Machine-learning estimates, not calculations

orthorhombic Cu2SnTe3 (010) on top of tetragonal Hf3Si2 (110) by ML-r2SCAN+rVV10 → work of separation 2.7 J/m2
cubic NiSi2 (110) on top of tetragonal Hf3Ge (100) by ML-r2SCAN+rVV10 → work of separation 3.5 J/m2
La (111) coating on TaN-terminated ε-TaN-type TaN (11−21) by ML-r2SCAN+rVV10 (remark: this method has passed no lab check, and failed one on pairs that react) → work of separation 2.8 J/m2
hexagonal Ti3Al (0001) on top of rhombohedral Al4C3 (0001) by ML-r2SCAN+rVV10 (remark: this method failed a lab check: work of separation) → work of separation 2.1 J/m2
tetragonal Pt3Ge (101) on top of orthorhombic Co2Si (001) by ML-r2SCAN+rVV10 → work of separation 3.6 J/m2
rhombohedral Bi2Te2S (0001) on top of rhombohedral RbNdS2 (10-11) by ML-r2SCAN+rVV10 → work of separation 0.2 J/m2
cubic HfN (100) on top of tetragonal AgInS2 (110) by ML-r2SCAN+rVV10 (remark: this method failed a lab check: work of separation) → work of separation 1.6 J/m2
P6222 NbGe2(10-10) on Pm-3m Pd3Sn(110) by ML-r2SCAN+rVV10 → work of separation 3.6 J/m2